# ML estimates for possibly hypothetical materials (not first-principles results)

With ML-DFT-r2SCAN, we obtain for AuNb2Se4 in P3m1, No. 156 a density of electronic states at ε_F of 0.472 per eV per atom.
Calculations on Sr2La3U5Si15Au5 in P1 with ML-DFT-r2SCAN yield a density of electronic states at ε_F of 0.479 per eV per atom.